Estimated by a model fitted to DFT

## Ni3N(0001) on top of NaCl(100)
ML-r2SCAN+rVV10 results
remark: this method failed a lab check: work of separation
work of separation: 0.56 J/m²

## TaS2(0001) on top of FeSn(10-10)
ML-r2SCAN+rVV10 results
work of separation: 1.09 J/m²

## C2/m Nb2Se(001) on Im-3m Li(100)
ML-r2SCAN+rVV10 results
work of separation: 1.2 J/m²

## ZrN(100) on top of NaScO2(0001)
ML-r2SCAN+rVV10 results
remark: this method failed a lab check: work of separation
work of separation: 0.45 J/m²

## LaMg(110) on top of MgSiAs2(100)
ML-r2SCAN+rVV10 results
remark: this method failed a lab check: work of separation
work of separation: 2.24 J/m²

## Na(110) deposited on B-ended Mo2B(001)
ML-r2SCAN+rVV10 results
remark: this method has passed no lab check, and failed one on pairs that react
work of separation: 1.63 J/m²

## Ta2Si(101) on top of hexagonal C(0001)
ML-r2SCAN+rVV10 results
work of separation: 0.7 J/m²

## ZnO(11-20) on top of K2HgO2(001)
ML-r2SCAN+rVV10 results
work of separation: 0.89 J/m²

## Ni3N(0001) on top of Pr2O2S(0001)
ML-r2SCAN+rVV10 results
remark: this method failed a lab check: work of separation
work of separation: 1.73 J/m²

## CdF2(111) on top of trigonal La2O3(0001)
ML-r2SCAN+rVV10 results
work of separation: 1.58 J/m²

## NdZn(100) on top of MgCl2(0001)
ML-r2SCAN+rVV10 results
remark: this method failed a lab check: work of separation
work of separation: 0.3 J/m²

## TbN(100) on top of Ba3SiO5(001)
ML-r2SCAN+rVV10 results
work of separation: 0.75 J/m²

## Fm-3m Cu(111) on P42/mcm AgTaF6(001)
ML-r2SCAN+rVV10 results
remark: this method failed a lab check: work of separation
work of separation: 0.87 J/m²

## MgH2(110) on top of KCl(110)
ML-r2SCAN+rVV10 results
work of separation: 0.54 J/m²

## HfSe3(001) on top of SmSF(001)
ML-r2SCAN+rVV10 results
work of separation: 0.29 J/m²

## Na(110) deposited on HfGeO4(001)
ML-r2SCAN+rVV10 results
remark: this method failed a lab check: a work of adhesion's change between two substrates
work of separation: 1.62 J/m²

## Cr3Si(100) on top of Rh(111)
ML-r2SCAN+rVV10 results
work of separation: 5.4 J/m²

## I4/mcm Co2B(110) on P6/mmm YGa2(11-20)
ML-r2SCAN+rVV10 results
work of separation: 4.03 J/m²

## Sn(100) on Ga2O3(0001) (corundum structure)
ML-r2SCAN+rVV10 results
remark: this method failed a lab check: a work of adhesion's change between two substrates
work of separation: 0.8 J/m²

## Pm-3n Nb3Au(100) on Cmce Ga(001)
ML-r2SCAN+rVV10 results
work of separation: 3.52 J/m²

## body-centered cubic W(111) on top of TlSbTe2(0001)
ML-r2SCAN+rVV10 results
remark: this method failed a lab check: work of separation
work of separation: 1.53 J/m²

## body-centered cubic W(110) on top of AuSn(0001)
ML-r2SCAN+rVV10 results
work of separation: 3.36 J/m²

## VB(010) on top of hexagonal CdSe(10-10)
ML-r2SCAN+rVV10 results
remark: this method failed a lab check: work of separation
work of separation: 1.74 J/m²

## NdS(100) on top of BaNb4O6(001)
ML-r2SCAN+rVV10 results
work of separation: 2.14 J/m²